Machine-learning estimates, not calculations

orthorhombic SrZrO3 (010) on top of tetragonal BaTiO3 (100) by surrogate r²SCAN+rVV10 => ideal work of separation 3.09 J m⁻²
Pu2C3-type Y2C3 (100) on top of tetragonal Bi2OS2 (001) by surrogate r²SCAN+rVV10 (remark: this method failed a lab check: work of separation) => ideal work of separation 1.93 J m⁻²
Fm-3m Co2MnSi(110) on Pnma SrNbO3(100) by surrogate r²SCAN+rVV10 => ideal work of separation 2.56 J m⁻²
bcc V (110) on top of trigonal Tm2O2S (01-11) by surrogate r²SCAN+rVV10 (remark: this method failed a lab check: work of separation) => ideal work of separation 2.5 J m⁻²
hexagonal Sc5Ge3 (10-10) on top of δ-ZnCl2 (100) by surrogate r²SCAN+rVV10 (remark: this method failed a lab check: work of separation) => ideal work of separation 2.28 J m⁻²
cubic Pd3Sn (100) on top of cubic Ir3Ge7 (100) by surrogate r²SCAN+rVV10 => ideal work of separation 3.3 J m⁻²
orthorhombic Ru2Si (001) on top of tetragonal Nb5Si3 (100) by surrogate r²SCAN+rVV10 => ideal work of separation 4.22 J m⁻²
trigonal Ta2C (0001) on top of cubic SrMg (111) by surrogate r²SCAN+rVV10 => ideal work of separation 2.66 J m⁻²
C15 ZrW2 (111) on top of cubic LuMg (110) by surrogate r²SCAN+rVV10 => ideal work of separation 3.77 J m⁻²
cubic MgAu (100) on top of cubic Sr3SnO (100) by surrogate r²SCAN+rVV10 => ideal work of separation 1.74 J m⁻²
tetragonal TaO2 (100) on top of rhombohedral ZnSnF6 (01-12) by surrogate r²SCAN+rVV10 (remark: this method failed a lab check: work of separation) => ideal work of separation 1.33 J m⁻²
Bi(0001) on Y2Si2O7(111) (thortveitite structure) by surrogate r²SCAN+rVV10 (remark: this method failed a lab check: a work of adhesion's change between two substrates) => ideal work of separation 0.35 J m⁻²
orthorhombic Pt2Ge3 (001) on top of fcc Co (111) by surrogate r²SCAN+rVV10 => ideal work of separation 2.98 J m⁻²
hexagonal LaZn5 (0001) on top of rutile IrO2 (101) by surrogate r²SCAN+rVV10 => ideal work of separation 3.43 J m⁻²
I4/m Nb4N5(001) on Pm-3m FeNi3(100) by surrogate r²SCAN+rVV10 => ideal work of separation 3.1 J m⁻²
ferroelectric orthorhombic ZrO2 (100) on top of orthorhombic TlAgTe (100) by surrogate r²SCAN+rVV10 => ideal work of separation 0.48 J m⁻²